ML-r2SCAN meta-GGA gives BiOsTcO6 [P-31c] a ρ of 8.6 g/cm^3. ML-r²SCAN+rVV10 gives AgAc3(NO2)4(NO3)16 [P1] a ρ of 3.1 g/cm^3. ML-r²SCAN+U predicts that Ni5Al2O8 [Immm] has a ρ of 5.7 g/cm^3. ML-r2SCAN meta-GGA gives TiW2O6 [P21/c] a ρ of 8.6 g/cm^3. ML-r2SCAN meta-GGA gives FeCo2Mg3 [Cmmm] a ρ of 4.5 g/cm^3. ML-r2SCAN meta-GGA predicts that SrCd2O3 [Immm] has a ρ of 6.9 g/cm^3. ML-r2SCAN meta-GGA gives SrCu8Sb4 [I4/m] a ρ of 7.5 g/cm^3. ML-r²SCAN+U predicts that Cu2Ti5O11 [C2/m] has a ρ of 4.1 g/cm^3.